Learned estimates of DFT results.

Calculations on CsRbNaSb (P-3m1) (at 300 K) with ML-r2SCAN+rVV10 yield a lattice thermal diffusivity of 0.8 mm²/s.
With ML-r2SCAN, we obtain for Bi₃MnGaS₇ (P6₃, #173) (at a temperature of 300 K) a lattice thermal diffusivity of 0.7 mm²/s.
With ML-r2SCAN, we obtain for Rb₂SrP₂O₆ (P6₃mc, #186) (at a temperature of 300 K) a lattice thermal diffusivity of 0.6 mm²/s.
With ML-r2SCAN+rVV10, we obtain for Tl₃Ag₃Bi₂B₄Se₁₈ (C2/m, #12) (at a temperature of 300 K) a lattice thermal diffusivity of 0.28 mm²/s.
With ML-r2SCAN+U, we obtain for LiGaS2 (Pna21) (at 300 K) a lattice thermal diffusivity of 7 mm²/s.
With ML-r2SCAN, we obtain for Tb₂GeO₅ (P2₁/c, #14) (at a temperature of 300 K) a lattice thermal diffusivity of 1.2 mm²/s.
Calculations on CdZn₇O₈ (Cm, #8) (at a temperature of 300 K) with ML-r2SCAN yield a lattice thermal diffusivity of 5 mm²/s.
With ML-r2SCAN, we obtain for NaScAlGaO₄ (P3̄, #147) (at a temperature of 300 K) a lattice thermal diffusivity of 2.9 mm²/s.
Calculations on AlZnGaTe2Se2 (Fmm2) (at 300 K) with ML-r2SCAN+rVV10 yield a lattice thermal diffusivity of 5 mm²/s.
With ML-r2SCAN+rVV10, we obtain for germanium phosphide (R3m, #160) (at a temperature of 300 K) a lattice thermal diffusivity of 32 mm²/s.
With ML-r2SCAN+rVV10, we obtain for Bi₂InS₄F (C2/m, #12) (at a temperature of 300 K) a lattice thermal diffusivity of 0.8 mm²/s.
With ML-r2SCAN+rVV10, we obtain for HgIrBr (P4/n, #85) (at a temperature of 300 K) a lattice thermal diffusivity of 0.7 mm²/s.
Calculations on CrHfGeO₆ (P1̄, #2) (at a temperature of 300 K) with ML-r2SCAN+U yield a lattice thermal diffusivity of 3.3 mm²/s.
With ML-r2SCAN, we obtain for LaCrS₃ (R3̄, #148) (at a temperature of 300 K) a lattice thermal diffusivity of 1.9 mm²/s.
Calculations on NaBiP₄O₁₂ (C2/c, #15) (at a temperature of 300 K) with ML-r2SCAN yield a lattice thermal diffusivity of 0.6 mm²/s.
With ML-r2SCAN, we obtain for CsGa5Se8 (P-42m) (at 300 K) a lattice thermal diffusivity of 1.5 mm²/s.